Estimated by a model fitted to DFT

[ML-HSE06] bulk 2H-MoS2, Sr_Mo-S_i pair: binding energy (attraction positive) for Sr_Mo(0) + S_i(0) → Sr_Mo–S_i(0) = 1.9 eV
[ML-HSE06] wurtzite GaN, nearest-neighbor pair of a N vacancy and a S_N substitution (remark: shallow levels aren't counted): transition level above valence band (+1/0) = 2.57 eV
[surrogate HSE06] β-Ga2O3, Zn on Ga's site next to interstitial F: neutral-state association energy = 0.66 eV
[ML-HSE06] ZB GaAs, Cd_Ga-H_i complex: binding energy (Fermi level at the valence band's top) = 0.71 eV
[ML-predicted HSE06] α-quartz SiO2 (P3221), O monovacancy directly beside the N interstitial (remark: shallow levels aren't counted): +1/0 level, VBM-referenced = 4.25 eV
[ML-HSE06] alpha-quartz GeO2 (P3121), Ag atom occupying a Ge site next to a vacancy on the O site: reaction energy gain for Ag_Ge(-2) + v_O(0) → Ag_Ge–v_O(-2) = 2.63 eV
[surrogate HSE06] bulk 2H-WSe2, nearest-neighbor pair of a Zr atom occupying a W site and Zn substituting for W: Fermi-level-dependent binding energy at the conduction band's bottom = -1.51 eV
[ML-HSE06] germanium, zinc on the germanium site paired with an extra, interstitial beryllium atom: binding energy for Zn_Ge(-2) + Be_i(+2) → Zn_Ge–Be_i(0) = 1.58 eV
[ML-predicted HSE06] wurtzite ZnO, Ta occupying one Zn site adjacent to the N interstitial (remark: shallow levels aren't counted): +2/+1 level, VBM-referenced = 1.93 eV
[surrogate HSE06] zinc-blende ZnTe, Mn on the Zn site paired with a Zn vacancy carrying total charge -2: migration energy = 1.3 eV
[surrogate HSE06] monoclinic HfO2 (P21/c), substitutional N on the O site and the Na-on-Hf substitution side by side: binding energy for N_O(+4) + Na_Hf(0) → N_O–Na_Hf(+4) = 3.35 eV
[surrogate r2SCAN] InP (F-43m), +2 state of He in interstitial configuration, zinc-blende: rate-limiting migration barrier = 1.04 eV
[surrogate HSE06] θ-Al2O3, first-neighbour pair formed by the C_i defect and the Ga-on-Al substitution: binding energy (positive if they attract) (Fermi level at mid-gap) = 0.03 eV
[estimated HSE06] sinoite (Si2N2O), complex of O on the N site and an extra, interstitial Ni atom (remark: shallow levels aren't counted): ε(+2/+1) above the valence band maximum = 0.79 eV
[surrogate HSE06] 4H-SiC (P63mc), substitutional Se on the Si sublattice beside Ga substituting for C: binding energy (positive if they attract) (between neutral defects) = 2.56 eV
[ML-predicted HSE06] bixbyite In2O3, first-neighbour pair formed by Y on the In sublattice and a single Be atom replacing In: binding energy (attraction positive) for Be_In(-1) + Y_In(0) → Be_In–Y_In(-1) = 0.19 eV